Source of all values: a machine-learned model estimating the named method's output, not calculations or measurements. Some random noise has been added.

We consider Ta at an interstitial site at the plane of contact between TaB2 (AlB2 type) and Si(111) (remark: an idealized interface), for which the ML-predicted r2SCAN segregation energy (final minus initial energy as the dopant leaves the semiconductor interior for the best interface site) is -1.8 eV.
For one Fe atom in an interstitial position at the interface between PtSn and Si(110) (remark: an idealized interface), the bulk-to-interface transfer energy (dopant energy at the best interface site minus that in the semiconductor) expected from ML-predicted r2SCAN is -2.1 eV.
ML-predicted r2SCAN interface segregation energy (lowest-energy interface site minus semiconductor bulk site) for Na at an interstitial site at the interface between Mo3Ga (relaxed from COD 4003990) and Si(110) (remark: an idealized interface): about -1.0 eV.
This section concerns Se at a site normally held by Si at the boundary between Si(110) and a film of Ti (remark: an idealized interface), whose segregation energy in ML-predicted r2SCAN is -2.64 eV.
At the ML-predicted r2SCAN level, the interfacial dopant segregation energy for one Ga atom in place of a host Si atom at the Si(001) face beneath a layer of ZrAg (remark: an idealized interface) is -1.0 eV.
This section concerns one B atom in an interstitial position at the junction of Ti3Ga and Si(111) (remark: an idealized interface), whose bulk-to-interface segregation energy in ML-predicted r2SCAN is about -3.2 eV.
Within ML-predicted r2SCAN, the bulk-to-interface segregation energy for one C atom in an interstitial position at the boundary between Si(110) and a film of Ir2Si (remark: an idealized interface) comes to -3.3 eV.
For a system consisting of an extra Li atom between lattice sites at the interface that Si(001) forms with amorphous Ga0.9Al0.1O1.5 (remark: an idealized interface; a learned potential made the glass), the ML-predicted r2SCAN interfacial segregation energy (energy at the preferred interface site, taking the semiconductor interior as zero) is -2.36 eV.
This section concerns the Sb_Si substitutional defect at the interface between LuSi (CrB type) and SiGe(001) (remark: an idealized interface), whose segregation energy per dopant atom in ML-predicted r2SCAN is about 0.3 eV.
For vanadium at an interstitial site at the buried interface of amorphous ScTaO4-covered SiGe(001) (remark: an idealized interface; a learned potential made the glass), the ML-predicted r2SCAN interfacial segregation energy is -2.0 eV.
Result for Mo at an interstitial site at the interface between TaGe2 and Ge(111) (remark: an idealized interface), ML-predicted r2SCAN level, segregation energy per dopant atom: about -4.16 eV.
The minimum segregation energy (interface minus semiconductor interior, at the most favourable site) that ML-predicted r2SCAN assigns to a single Ru interstitial at the junction of Ru2Si (Co2Si type) and SiGe(110) (remark: an idealized interface) is -2.08 eV.
